Ba7SnPa32O88 (P312) / ML-HSE06 hybrid DFT / estimated bandgap 3.2 eV